Estimates, from a fitted model

For each compound: ML-estimated elastic stiffness c_44 [GPa]; ML-estimated thermal conductivity [W/(m K)]
CuMo2: 100 39.9
DyMgFeAu2: 47 12.4
Pb0.8Si0.2 (Fm-3m, cubic): 13 11.5
YAu2B2C (I4/mmm, tetragonal): 44 14.4
Ge0.93Tl0.07: 36 10.6
FeC: 110 26.4
LaCu: 17 20.1
K2Mn2Fe2O11: 13 2.43